Surrogate-model predictions for known or invented materials.

We ran ML-DFT (r2SCAN) on ScB₂ deposited on GaP(110) and found that its interfacial energy is 0.86 J/m2.

When an amorphous Ca₀.₆Sn₀.₄O₁.₂N₀.₁₃/4H-SiC gate stack is calculated with ML-r2SCAN with hybrid band edges (remark: a learned potential made the glass; this method failed a lab check), the electron barrier height is -1.34 eV.

When FeReO₂F₂ in #51 is calculated with ML-r2SCAN+U, the bulk modulus is 168 GPa.

When a missing Al atom (v_Al) in MnAlPa₂O₈ in #12 is calculated with ML-r2SCAN with HSE06 band edges (remark: further charges may be stable), the acceptor ionization energy (0/1-) is 0.91 eV.

When 1L-α-In₂Se₃ (octahedral In down)/Nb(100) is calculated with ML-r2SCAN+rVV10 with HSE06 band edges (remark: this method failed a lab check), the n-type SBH is 0.08 eV.

We ran ML-hybrid DFT (HSE06) on Eu on Y's site in Sr6Y2Ga4O15 in C2 (remark: further charges may be stable) and found that its (1+/0) charge transition level above the VBM is 0.72 eV.

We ran ML-DFT (r2SCAN) on the (130) surface plane of In₂AlP₃ in #44 and found that its E_surf is 0.87 J/m2.

We ran ML-DFT (r2SCAN) on K3BaCaAc3Mn4O16 in Cm and found that its predicted VBM–CBM gap is 1.21 eV.

We ran ML-r2SCAN+rVV10 with HSE06 band edges on Al at the Ti position (Al_Ti) in Cs₂TiSe₂S in #2 (growth conditions giving the lowest defect formation energy) (remark: further charges may be stable) and found that its formation energy with the Fermi level at midgap is 0.62 eV.

When Hf₅ZrZn₆ in #71 is calculated with ML-DFT (r2SCAN), the shear elastic modulus is 53 GPa.

We ran ML-r2SCAN+rVV10 on Cs₃Sc₃Te₂S₄ in #164 and found that its predicted VBM–CBM gap is 0.62 eV.

We ran ML-r2SCAN with HSE06's shift on amorphous In30Ag20Se50 (remark: a learned potential made the glass; this method failed a lab check) and found that its predicted Tauc gap energy ET is 0.95 eV.

We ran ML-DFT (r2SCAN) on the (311) surface plane of NbAg₂ in #63 and found that its work function is 4.37 eV.

We ran ML-r2SCAN with HSE06 band edges on Pt₂Sn₃ deposited on β-Ga₂O₃(001) (remark: this method failed a lab check) and found that its n-type SBH is 1.03 eV.

We ran ML-r2SCAN+rVV10 with HSE06 band edges on F-43m ZnSe(100) on R-3m SrNiF6(11-20) and found that its VBM of the film relative to the substrate is 3.16 eV.

When the (151) surface plane of Mn₆Al₅V₉ in #65 is calculated with ML-DFT (r2SCAN), the S adsorption energy (r2SCAN) is -3.21 eV.

When O on N's site in N in R-3m is calculated with an ML model of the study of a defect (r2SCAN+rVV10, against HSE06's band edges) (remark: further charges may be stable), the defect formation energy E_f (EF at midgap, most favorable chemical potentials) is 2.42 eV.

We ran ML-HSE06 on a learned potential's paths on O vacancy hopping in B3 ZnO (ion charge: -3, path: the easiest) and found that its migration energy ΔEm is 1.60 eV.

We ran ML-DFT (r2SCAN) on Bi₄Cd₂Pb₃ in #71 and found that its predicted VBM–CBM gap is 0.00 eV.

We ran ML-r2SCANh on TlGd(CO₃)₂ in #15 and found that its electronic contribution to the dielectric constant is 3.13.

We ran ML-r2SCAN+rVV10 on a CoGa(110)/Nd(0001) stack (remark: this method failed a lab check) and found that its work of separation W_sep is 2.96 J/m2.

When the (0001) surface plane of Ti₄PtN₃ in #194 is calculated with ML-RPBE, the adsorption energy of atomic hydrogen at the GGA-RPBE level is -0.97 eV.

We ran ML-r2SCAN+rVV10 with HSE06 band edges on the NbAs₂(201̄)/BeSe(110) interface (remark: this method failed a lab check) and found that its n-type SBH is 1.71 eV.

We ran ML-DFT (r2SCAN) on a single hafnium impurity atom in bcc V and found that its ΔH_sol (elemental solute reference) is 0.93 eV.

When the (110) surface plane of Cu₁₂F₄O₁₃ in #217 is calculated with an ML model of the study of adsorption in HSE06+D4 (starting from r2SCAN's structures), the CH₃ adsorption energy (HSE06+D4) is -0.54 eV.

We ran ML-DFT (r2SCAN) on the (101̄1) surface plane of Th₂IrAu in #166 and found that its E_surf is 1.19 J/m2.

We ran ML-r2SCAN on a learned potential's paths on O vacancy hopping in Rh₇Sc₄O₄ in #12 (path: the easiest) and found that its migration energy ΔEm is 2.09 eV.

We ran ML-r2SCAN+rVV10 on Li₂Sn₉Te₂₈Ir₇Pd₃ in #143 and found that its bulk modulus is 54 GPa.

We ran ML-r2SCAN with hybrid band edges on amorphous Ga0.5Mg0.5O0.76P0.33 on GaN (remark: a learned potential made the glass; this method failed a lab check) and found that its electron barrier height is 0.71 eV.

We ran ML-r2SCAN+rVV10 on the (101̄4) surface plane of RaCuSb in #194 and found that its E_surf is 0.70 J/m2.

We ran ML-r2SCAN with HSE06 band edges on interstitial Bi in Ga4Bi6Te6S9 in P-1 (in the growth that favours it most) (remark: further charges may be stable) and found that its formation energy with the Fermi level at midgap is 0.77 eV.

When Ti₅IrO₁₂ in #22 is calculated with ML-r2SCAN+U, the predicted VBM–CBM gap is 0.38 eV.